Approximate values from a learned model for real and hypothetical materials (not simulated directly):

interface between Sn(100) and Pd-terminated PdCoO2(0001) by ML-r²SCAN+rVV10 (remark: this method failed a lab check) → ideal work of separation (W_sep) 3.64 J/m^2